Properties predicted by machine learning for possibly hypothetical materials:

Task: estimate the ML-PBE0 result for MgCaPF (P4/nmm, tetragonal).
Answer: predicted energy gap 3.10 eV

Q: What does ML-HSE06 give for Cs3Tl10In3Sb12As2 (R-3m)?
A: The predicted energy gap is 0.20 eV.

Task: estimate the ML-HSE06 result for V<sub>5</sub>O<sub>12</sub>F (Pmma, orthorhombic).
Answer: predicted energy gap 2.12 eV

Q: What does ML-HSE06 give for FeNa<sub>3</sub>H<sub>7</sub> (P4<sub>2</sub>/mnm, tetragonal)?
A: The predicted energy gap is 3.71 eV.

Task: estimate the ML-HSE06 result for PtHfK<sub>2</sub>Cs<sub>2</sub>C<sub>4</sub> (P4<sub>1</sub>2<sub>1</sub>2, tetragonal).
Answer: predicted energy gap 1.65 eV

Task: estimate the ML-HSE06 result for VCdAsO<sub>6</sub> (P-31c, trigonal).
Answer: predicted energy gap 2.73 eV

Q: What does ML-HSE06 give for Co<sub>3</sub>U<sub>3</sub>Sb<sub>4</sub> (I-43d, cubic)?
A: The predicted energy gap is 0.10 eV.

Q: What does ML-HSE06 give for Al<sub>2</sub>K<sub>2</sub>P<sub>2</sub>O<sub>7</sub> (P-3m1, trigonal)?
A: The predicted energy gap is 5.90 eV.

Q: What does ML-HSE06 give for Zr<sub>2</sub>SiAg<sub>4</sub>GeO<sub>10</sub> (P321, trigonal)?
A: The predicted energy gap is 2.87 eV.

Q: What does ML-HSE06 give for Pr<sub>2</sub>GeS (R-3m, rhombohedral) (remark: 4f levels left out)?
A: The predicted energy gap is 0.00 eV.

Q: What does ML-DD-r2SCANH with spin-orbit coupling give for ScY<sub>2</sub>BO<sub>6</sub> (I-42d, tetragonal)?
A: The predicted energy gap is 6.98 eV.

Task: estimate the ML-HSE06 result for AlBeTa<sub>4</sub> (P4/mcc, tetragonal).
Answer: predicted energy gap 0.00 eV

Q: What does ML-GW (G0W0 from r2SCAN) give for Ag<sub>2</sub>KCs<sub>3</sub>I<sub>2</sub>Br<sub>4</sub> (C2/c, monoclinic)?
A: The predicted energy gap is 4.83 eV.

Task: estimate the ML-HSE06 result for CdCrMnSb<sub>2</sub>O<sub>10</sub> (Cm, monoclinic).
Answer: predicted energy gap 2.08 eV

Task: estimate the ML model of an optimally tuned hybrid with spin-orbit coupling result for PtIr<sub>4</sub>Nb<sub>2</sub>CaBa<sub>6</sub>O<sub>21</sub> (P2<sub>1</sub>/m, monoclinic).
Answer: predicted energy gap 1.80 eV

Task: estimate the ML-HSE06 result for Rb<sub>2</sub>TeS<sub>2</sub> (Cmc2<sub>1</sub>, orthorhombic).
Answer: predicted energy gap 1.88 eV

Task: estimate the ML-HSE06 result for Mn<sub>5</sub>Ti<sub>2</sub>Hf<sub>3</sub>C<sub>15</sub>N<sub>15</sub> (P-1, triclinic).
Answer: predicted energy gap 1.67 eV

Q: What does ML-HSE06 give for Al<sub>2</sub>GaTe<sub>3</sub> (P2<sub>1</sub>, monoclinic)?
A: The predicted energy gap is 1.80 eV.

Task: estimate the ML-DD-r2SCANH result for CsS<sub>2</sub> (I-42d, tetragonal).
Answer: predicted energy gap 4.28 eV

Task: estimate the ML-HSE06 result for Cd7As4S11 (Pmmn).
Answer: predicted energy gap 1.81 eV

Task: estimate the ML-HSE06 result for Sr<sub>6</sub>Sb<sub>2</sub>PS (Pm, monoclinic).
Answer: predicted energy gap 0.00 eV

Task: estimate the ML-HSE06 result for RhInCu<sub>2</sub>Se<sub>4</sub> (I-4, tetragonal).
Answer: predicted energy gap 0.12 eV

Q: What does ML-HSE06 give for Ta<sub>2</sub>AlO<sub>6</sub> (Cmmm, orthorhombic)?
A: The predicted energy gap is 1.06 eV.

Q: What does ML-HSE06 give for cation-ordered wurtzite WZn<sub>3</sub>N<sub>4</sub>?
A: The predicted energy gap is 3.85 eV.